Machine-learning estimates, not calculations

- cubic VH2(110)/tetragonal CuInSe2(110) junction: ML-estimated r²SCAN+rVV10 (remark: this method failed a lab check: work of separation) interfacial work of separation 1.35 J/m²
- hexagonal Ti(10-11)/monoclinic Ir4Si5(001) junction: ML-estimated r²SCAN+rVV10 interfacial work of separation 4.55 J/m²